| Formula | Space group | System | Method | Remark | Result |
|---|---|---|---|---|---|
| Eu2IrNi3O10Sr | C2 | - | ML-r²SCAN+U | - | compression modulus 151 GPa |
| interface of GeSn (Sn fraction 0.03125) with Rh, (110) orientation, at the in-plane lattice constant of Si | - | - | ML-HSE06 + spin-orbit coupling | this method failed a lab check | band offset VBM(Ge0.96875Sn0.03125) − VBM(Rh) 0.93 eV |
| amorphous Sn0.41In0.35Si0.24Ox | - | - | ML-r²SCAN+rVV10 | a learned potential made the glass | modulus of elasticity in tension 103 GPa |
| 2L-VRuTe4 | - | - | ML-r²SCAN+rVV10 | this method failed a lab check | work of separation 0.383 J/m2 |
| tetragonal TaRu (101) deposited on cubic BP (110) | - | - | ML-r²SCAN+rVV10 with HSE06 band edges | this method failed a lab check | Schottky barrier Φn 1.20 eV |
| HfO4Zn2 | P321 | - | ML-hybrid DFT (HSE06) | - | ε(0) 16.6 |
| Ag2HfO3 | Cmce | - | ML-DFT (r2SCAN) | without LO-TO splitting | top zone-centre optical mode 718 cm-1 |
| Ra2ScUO6 | Fm-3m | - | ML-r²SCAN+U | - | ε(0) 22.7 |
| amorphous Si0.45Ta0.39Sc0.09Al0.07Ox | - | - | ML-DFT (r2SCAN) | a learned potential made the glass | ΔEf -3.00 eV per atom |
| tetragonal double perovskite strontium zinc tungstate | - | - | ML-DFT (r2SCAN) | - | ε(0) 27.9 |
| cubic NaF (100) on tetragonal MgF2 (101) | - | - | ML-r²SCAN+rVV10 | this method failed a lab check | work of separation 0.50 J/m2 |
| AuKO8Se2 | C2/m | - | ML-DFT (r2SCAN) | - | ε(0) 7.0 |
| monolayer Sb2Te3 on PdTe2 | - | - | ML-r²SCAN+rVV10 | - | unrelaxed separation energy per unit area 0.32 J/m2 |
| Fm-3m Pd(111) on R-3 ZnPtF6(01-12) | - | - | ML-r²SCAN+rVV10 with HSE06 band edges | this method failed a lab check | Schottky barrier Φn 0.81 eV |
| CaMnO8S2 | P321 | - | ML-r²SCAN+U | - | shear modulus 28.5 GPa |
| Bi2(BO3)(OH) | Pnc2 | - | ML-DFT (r2SCAN) | - | clamped-ion dielectric permittivity ε(∞) 5.12 |
| C6H15NO4 | P-3 | - | ML-hybrid DFT (HSE06) | - | clamped-ion dielectric permittivity ε(∞) 2.30 |
| bcc platinum | - | dilute-limit Sb incorporation | ML-DFT (r2SCAN) | - | solution energy E_sol (elemental solute reference) -0.55 eV |
| B2Cr2Fe(110) slab | Im-3m | - | an ML model of the study of adsorption in HSE06+D4 (starting from r²SCAN's structures) | - | adsorption energy of nitrogen from HSE06 with the D4 dispersion correction -1.79 eV |
| Ba3Nd3F16 | C2/c | - | ML-r²SCAN+rVV10 | without LO-TO splitting | top zone-centre optical mode 413 cm-1 |
| BaBe2S3 | Cmcm | (130) surface | ML-r²SCAN+rVV10 | - | E_vac − E_VBM 5.32 eV |
| Ca2Ho2O6PtSe | I4/mmm | - | ML-r²SCAN+rVV10 | - | E_form -2.87 eV per atom |
| Pb(001) on MoO2(−101) (tugarinovite structure) | - | - | ML-r²SCAN+rVV10 | this method failed a lab check | work of separation 0.50 J/m2 |
| AgAu18Ca2SnZn2(114) slab | P4/mmm | - | ML-DFT (r2SCAN) | - | E_ads(H) from r2SCAN -0.07 eV |